ML estimates for real and hypothetical materials (not first-principles results).

When AgHf2N (space group Cmcm) is calculated with ML-r2SCAN, the Drude plasma frequency is 3.33 eV.